Properties predicted by machine learning for known or invented materials:

With ML-HSE06 + spin-orbit coupling, we obtain for the interface of In0.625Al0.25Ga0.125As with AlAs1−xSbx (x = 0.8125) (substrate: GaSb(001)) (remark: this method failed a lab check) a valence band offset ΔE_v (positive if lower in AlAs0.1875Sb0.8125) of -0.11 eV.
Calculations on AgLi2Br2Cl (Cmc21) with ML-r2SCAN+rVV10 yield a total (electronic + ionic) dielectric constant of 5.37.
Calculations on the interface of AlAs1−xPx (x = 0.5) with In0.5625Ga0.4375As0.3125P0.6875 (substrate: InP(001)) with ML-HSE06 + spin-orbit coupling (remark: this method failed a lab check) yield a valence band offset ΔE_v (positive if lower in In0.5625Ga0.4375As0.3125P0.6875) of -0.29 eV.
Calculations on the interface of AlxGa1−xN (x = 0.5) with In0.25Al0.4375Ga0.3125N (substrate: GaN(0001)) with ML-HSE06 + spin-orbit coupling (remark: this method failed a lab check) yield a valence band offset ΔE_v (positive if lower in In0.25Al0.4375Ga0.3125N) of -0.32 eV.
Calculations on the (100) facet of potassium platinum sulfide KPt4S5 (I4/m) with ML-r2SCAN+rVV10 yield a work function φ of 4.55 eV.
With ML-DFT (r2SCAN), we obtain for an isolated La impurity in Zn (zinc) (I4/mmm) a solution energy relative to the elemental solute of -0.24 eV.
Calculations on the calcium magnesium chromium nitride Ca2MgCrN4 (Pmn21) with ML-DFT (r2SCAN) yield an E_f of -0.99 eV atom⁻¹.
With ML-DFT (PBEsol), we obtain for the (110) facet of FrBBi2 (I-42d) a work function φ of 3.10 eV.
With ML-r2SCAN+rVV10 with HSE06 band edges, we obtain for Pca21 zirconia(110) contacted by Fm-3m aluminum(100) (remark: this method failed a lab check) a Schottky barrier height for electrons of 1.06 eV.
With ML-r2SCAN+rVV10, we obtain for non-crystalline Ta-Al-O (cation ratio Ta:Al = 88:12) (remark: a learned potential made the glass) an E of 92 GPa.
With ML-r2SCAN+rVV10, we obtain for Cs2Ge3S4 (Ibam) an average electron effective mass of 0.80 m_e.
With ML-r2SCAN with HSE06 band edges, we obtain for the MgCu2–c-BN(001) interface (remark: this method failed a lab check) a Schottky barrier height for electrons of 3.38 eV.